A fitted model's guesses (not simulated directly)

[ML-r2SCAN+U shifted to the HSE06 gap] Ca₂FeTaO₆ [No. 11]: refractive index at 589 nm = 2.2
[ML-r2SCAN shifted to the HSE06 gap] NaCdPO₄ [No. 33]: refractive index at 589 nm = 1.7
[ML-r2SCAN shifted to the HSE06 gap] K₂SnH₈ [No. 12]: refractive index at 589 nm = 1.8
[ML-r2SCAN+rVV10 shifted to the HSE06 gap] MnSbS₃ [No. 12]: refractive index at 589 nm = 3.7
[ML-r2SCAN shifted to the HSE06 gap] AgCd2GaF8 [C2/m]: refractive index at 589 nm = 1.6
[ML-r2SCAN shifted to the HSE06 gap] Ag₂GeF₆ [No. 14]: refractive index at 589 nm = 1.5
[ML-r2SCAN+U shifted to the HSE06 gap] Ba₃Mn₂RuO₉ [No. 121]: refractive index at 589 nm = 2.7
[ML-r2SCAN+rVV10 shifted to the HSE06 gap] ordered Sn₀.₂₅Ge₀.₇₅Se [No. 6]: refractive index at 589 nm = 4.8
[ML-r2SCAN+rVV10 shifted to the HSE06 gap] C₁₁H₁₅N₃Re₃S [No. 2]: refractive index at 589 nm = 2.3
[ML-r2SCAN shifted to the HSE06 gap] TlHSeO₄ [No. 11]: refractive index at 589 nm = 1.8
[ML-r2SCAN shifted to the HSE06 gap] Tl₃AsS₃ [No. 11]: refractive index at 589 nm = 3.6
[ML-r2SCAN+rVV10 shifted to the HSE06 gap] GeAs₂Se₄ [No. 166]: refractive index at 589 nm = 5.9
[ML-r2SCAN+rVV10 shifted to the HSE06 gap] RaSb2O(BO3)2 [P63/m]: refractive index at 589 nm = 2.0
[ML-r2SCAN+U shifted to the HSE06 gap] sekaninaite (Fe₂Al₄Si₅O₁₈): refractive index at 589 nm = 1.6
[ML-r2SCAN+rVV10 shifted to the HSE06 gap] C₂H₉GaN₂ [No. 9]: refractive index at 589 nm = 1.6
[ML-r2SCAN shifted to the HSE06 gap] NdTeH [No. 129]: refractive index at 589 nm = 3.5
[ML-r2SCAN+rVV10 shifted to the HSE06 gap] BaYCuTe₃ [No. 11]: refractive index at 589 nm = 3.1
[ML-r2SCAN shifted to the HSE06 gap] NiTi₅O₁₁ [No. 62]: refractive index at 589 nm = 2.4
[ML-r2SCAN+U shifted to the HSE06 gap] TiMnTlCrBiO7 [P21/c]: refractive index at 589 nm = 2.5
[ML-r2SCAN+rVV10 shifted to the HSE06 gap] TbAlI₄ [No. 12]: refractive index at 589 nm = 2.5
[ML-r2SCAN shifted to the HSE06 gap] Ba₂Ce₂O₅ [No. 55]: refractive index at 589 nm = 2.1
[ML-r2SCAN shifted to the HSE06 gap] SrNb4O11 [P6322]: refractive index at 589 nm = 2.4
[ML-r2SCAN+rVV10 shifted to the HSE06 gap] MgSnGe₂S₆ [No. 15]: refractive index at 589 nm = 3.0
[ML-r2SCAN shifted to the HSE06 gap] Er₄Si₃S₁₂ [No. 14]: refractive index at 589 nm = 2.5